Surrogate-model predictions

surrogate r2SCAN+rVV10 gives LiPd(10-11)/TbMg(111) a work of separation of 2.3 J/m².

surrogate r2SCAN+rVV10 predicts that V3Si(111)/BAs(111)A (remark: this method failed a lab check: work of separation) has a work of separation of 4.3 J/m².

surrogate r2SCAN+rVV10 gives Rb2Se(110)/XeF4(10-2) a work of separation of 1.6 J/m².

surrogate r2SCAN+rVV10 gives HfTe2(0001)/Cr3C(010) a work of separation of 1.8 J/m².

surrogate r2SCAN+rVV10 gives monoclinic MoO2(010)/MgNb2O6(100) (remark: this method failed a lab check: work of separation) a work of separation of 0.8 J/m².

surrogate r2SCAN+rVV10 gives Te2O5(001)/KMgF3(100) a work of separation of 0.4 J/m².

surrogate r2SCAN+rVV10 predicts that AuSn(0001)/Cu3Al(100) has a work of separation of 2.1 J/m².

surrogate r2SCAN+rVV10 predicts that ZrC(100)/MgWO4(11-1) (remark: this method failed a lab check: work of separation) has a work of separation of 1.5 J/m².